# Learned estimates of DFT results (not simulated directly)

formula, space group, case, theory, energy of formation [eV]
NiPt4Te8, P3m1, "neutral Te vacancy, Te-rich", ML-r²SCAN, 1.57
TcSi23O44(BO3), P1, "neutral O vacancy, O-rich", ML-r2SCAN+rVV10, 4.81
PrY2VSeO10, P212121, "neutral O vacancy, O-rich", ML-r²SCAN, 1.46
Sm4Ca3Rh2, "P2/m, No. 10", "neutral calcium vacancy defect (Vac_Ca), Ca-rich", ML-r²SCAN, 1.39
Sr7Zr(BO3)6, R-3, "neutral Sr vacancy, Sr-rich", ML-r²SCAN, 9.71
Ti6Al3Co3Ni9Ir, "Cmmm, No. 65", "neutral nickel vacancy defect (Vac_Ni), Ni-rich", ML-GGA-PBEsol, 1.18
Mn4SiS6, "Cc, No. 9", "neutral sulfur vacancy defect (Vac_S), S-rich", ML-r²SCAN, 2.83
ZnSeS2, "Ama2, No. 40", "neutral sulfur vacancy defect (Vac_S), S-rich", ML-r²SCAN, 0.93